(0001) WC surface (space group P-6m2) | ML-RPBE | ΔE_OH* (RPBE) -1.13 eV
(110) Pd8AuGa2 surface (space group Immm) | an ML model of the study of adsorption in HSE06+D4 (starting from r²SCAN+rVV10's structures) | E_ads(O) from HSE06+D4 1.40 eV